Estimates, from a fitted model

Columns: ML-estimated shear modulus [GPa]; ML-estimated volume per atom V₀ [Å³/atom]; ML-estimated enthalpy of formation [eV/atom]; ML-estimated volume modulus [GPa]; ML-estimated highest phonon frequency [cm-1]
MnGe3 56, 16.02, -0.05, 87, 260
Al2BaSe2S2 [Cccm] 20.3, 26.7, -1.68, 34.3, 490
As2Se5 (arsenic pentaselenide) 10.1, 27.0, -0.08, 13.6, 300
Y2Cd3Ge6 37.4, 21.2, -0.37, 72, 230
C4GaGe0.6H14N0.4 [Pnma] 5.3, 10.12, -0.09, 8.8, 3100
ZnN2 36.4, 12.82, 0.12, 80, 1700
YbInCS5 16.0, 21.8, -0.89, 36.8, 980
Zn2NF [R-3m] 49.6, 12.02, -1.12, 116, 590
Al2Mn3Ti3Ge3O18 75, 10.86, -2.66, 162, 850
CrCoRh 110, 12.39, -0.04, 207, 260
NiNb2C 90, 13.15, -0.44, 220, 630
Cd0.64Mg0.36O 59, 11.86, -1.93, 143, 470
CoV 71, 12.21, -0.18, 199, 240
PbIn2 8.4, 28.1, -0.02, 37.0, 96
Ga0.13Cu2Ge0.87Se3 22.0, 21.7, -0.32, 48.7, 290
Bi2Ti3Mg3O12 58, 12.00, -2.74, 110, 820
TiSn2Eu2 31.0, 27.8, -0.70, 51, 210
MoFeEr [P63/mmc] 45.0, 17.72, -0.08, 127, 270
C0.9Co0.1Zr 143, 13.35, -0.98, 201, 620
TiPrP 47.8, 20.9, -1.20, 89, 330
Sc2CoO4 74, 11.65, -3.17, 184, 670
Ba2SiF8 23.6, 14.81, -3.97, 52, 720
Nb0.95Sn0.05 38.2, 18.14, -0.05, 179, 230
Fe0.97Co0.03Pt 89, 13.71, -0.24, 217, 240
Cd4Mn4Si9 66, 15.48, -0.10, 109, 420
CoNa3Cl6F12 8.3, 16.88, -1.56, 18.4, 670
SnNi2S4 34.6, 17.48, -0.50, 83, 370
EuH3S3 14.6, 16.44, -0.89, 27.2, 1900
V3Mg [Pm-3m] 44.2, 15.50, 0.09, 111, 330
RhAlZrCe 30.5, 20.9, -0.71, 93, 290
Bi2Al2SrO7 32.3, 15.64, -2.50, 70, 880
CoSb0.2In1.8 48.5, 18.90, -0.06, 97, 240